According to ML-r2SCAN+rVV10 with HSE06 band edges, I41/amd WB(001) on P63/mmc WSe2(0001) (remark: this method failed a lab check) has a Φ$_{Bn}$ of 0.50 eV.
At the ML-r2SCAN with HSE06 band edges level, a cobalt dopant on a zinc site in YZnAsO in P4/nmm, #129 (growth conditions most conducive to defect formation) (remark: further charges may be stable) shows an energy of defect formation with the Fermi level at the gap centre of 0.31 eV.
According to ML-r2SCAN+U and HSE06, SrMoVO$_{5}$ in C2/c, #15 has a low-frequency dielectric constant of 21.3.
According to ML-r2SCAN+rVV10, bilayer LuSe$_{2}$ (remark: this method failed a lab check) has a separation energy per unit area of 0.339 J/m².